ML-r²SCAN predicts that Pr₂SiO₄Po [No. 57] (at 300 K) has a cutoff frequency for 90% of the phonon heat transport of 202 cm⁻¹.

ML-r2SCAN+rVV10 gives potassium cadmium telluride (K₂CdTe₂) [No. 72] (at 300 K) a cutoff frequency for 90% of the phonon heat transport of 67.5 cm⁻¹.

ML-r²SCAN predicts that calcium iron gold oxide (Ca₃Fe₇AuO₁₃) [No. 148] (at 300 K) has a cutoff frequency for 90% of the phonon heat transport of 232 cm⁻¹.

ML-r²SCAN gives barium platinum zirconium oxide (Ba₄PtZr₂O₁₀) [No. 15] (at 300 K) a cutoff frequency for 90% of the phonon heat transport of 270 cm⁻¹.

ML-r²SCAN gives NGeOP [No. 29] (at 300 K) a cutoff frequency for 90% of the phonon heat transport of 185 cm⁻¹.

ML-r2SCAN+rVV10 gives lithium thulium selenide (LiTmSe₂) [No. 166] (at 300 K) a cutoff frequency for 90% of the phonon heat transport of 123 cm⁻¹.

ML-r2SCAN+rVV10 gives francium potassium arsenide (FrK₂As) [No. 225] (at 300 K) a cutoff frequency for 90% of the phonon heat transport of 117 cm⁻¹.

ML-r²SCAN gives Mg₃Ni₃P₂O₁₃ [No. 1] (at 300 K) a cutoff frequency for 90% of the phonon heat transport of 151 cm⁻¹.

ML-r²SCAN gives cadmium manganese sulfide (Cd₂MnS₃) [No. 9] (at 300 K) a cutoff frequency for 90% of the phonon heat transport of 71.3 cm⁻¹.

ML-r2SCAN+U predicts that bismuth nickel manganese oxide (Bi₂NiMnO₆) [No. 148] (at 300 K) has a cutoff frequency for 90% of the phonon heat transport of 245 cm⁻¹.

ML-r²SCAN gives calcium cobalt vanadium nitride (Ca₆CoVN₆) [No. 146] (at 300 K) a cutoff frequency for 90% of the phonon heat transport of 162 cm⁻¹.

ML-r²SCAN predicts that rubidium titanium oxide (Rb₂Ti₄O₉) [No. 12] (at 300 K) has a cutoff frequency for 90% of the phonon heat transport of 386 cm⁻¹.

ML-r2SCAN+U gives MgMn8O15 [Cmcm] (at 300 K) a cutoff frequency for 90% of the phonon heat transport of 214 cm⁻¹.

ML-r2SCAN+rVV10 predicts that P-phase Cu₂MoS₄ (at 300 K) has a cutoff frequency for 90% of the phonon heat transport of 120 cm⁻¹.

ML-r²SCAN gives NiZn₂TeO₆ [No. 15] (at 300 K) a cutoff frequency for 90% of the phonon heat transport of 121 cm⁻¹.

ML-r2SCAN+rVV10 gives Li₂HgSiTe₄ [No. 121] (at 300 K) a cutoff frequency for 90% of the phonon heat transport of 72.2 cm⁻¹.

ML-r2SCAN+U predicts that nickel cobalt fluoride (NiCo₂F₆) [No. 136] (at 300 K) has a cutoff frequency for 90% of the phonon heat transport of 204 cm⁻¹.

ML-r²SCAN predicts that Mg₂Ge₂Bi₂Ir₂O₁₅ [No. 150] (at 300 K) has a cutoff frequency for 90% of the phonon heat transport of 158 cm⁻¹.

ML-r2SCAN+rVV10 predicts that indium bismuth sulfide (InBiS₃) [No. 62] (at 300 K) has a cutoff frequency for 90% of the phonon heat transport of 109 cm⁻¹.

ML-r²SCAN predicts that calcium scandium indium oxide (Ca₂ScInO₅) [No. 36] (at 300 K) has a cutoff frequency for 90% of the phonon heat transport of 274 cm⁻¹.

ML-r2SCAN+rVV10 predicts that Sr₂MgSbAs [No. 36] (at 300 K) has a cutoff frequency for 90% of the phonon heat transport of 103 cm⁻¹.

ML-r2SCAN+U gives Mg₃B₇O₁₃Cl [No. 161] (at 300 K) a cutoff frequency for 90% of the phonon heat transport of 247 cm⁻¹.

ML-r²SCAN predicts that kesterite Ag₂ZnSiSe₄ (at 300 K) has a cutoff frequency for 90% of the phonon heat transport of 111 cm⁻¹.

ML-r²SCAN gives Ba₃SrMg₂W₂O₁₂ [No. 1] (at 300 K) a cutoff frequency for 90% of the phonon heat transport of 347 cm⁻¹.

ML-r²SCAN predicts that lithium barium niobium oxide (Li₆Ba₃Nb₂O₁₁) [No. 51] (at 300 K) has a cutoff frequency for 90% of the phonon heat transport of 207 cm⁻¹.

ML-r²SCAN gives tantalum ruthenium indium antimonide (Ta₂Ru₂InSb) [No. 122] (at 300 K) a cutoff frequency for 90% of the phonon heat transport of 139 cm⁻¹.

ML-r2SCAN+U gives zinc nickel oxide (ZnNi₄O₈) [No. 166] (at 300 K) a cutoff frequency for 90% of the phonon heat transport of 286 cm⁻¹.

ML-r2SCAN+rVV10 predicts that cesium thallium selenide (CsTl₃Se₂) [No. 12] (at 300 K) has a cutoff frequency for 90% of the phonon heat transport of 58.9 cm⁻¹.

ML-r²SCAN predicts that strontium manganese antimonide (SrMn₂Sb₂) [No. 164] (at 300 K) has a cutoff frequency for 90% of the phonon heat transport of 92 cm⁻¹.

ML-r²SCAN gives PbAs₂S₄ [No. 66] (at 300 K) a cutoff frequency for 90% of the phonon heat transport of 160 cm⁻¹.

ML-r2SCAN+rVV10 gives Mn₃SiSe₅ [No. 21] (at 300 K) a cutoff frequency for 90% of the phonon heat transport of 84 cm⁻¹.

ML-r²SCAN predicts that strontium calcium tin oxide (SrCaSnO₄) [No. 146] (at 300 K) has a cutoff frequency for 90% of the phonon heat transport of 168 cm⁻¹.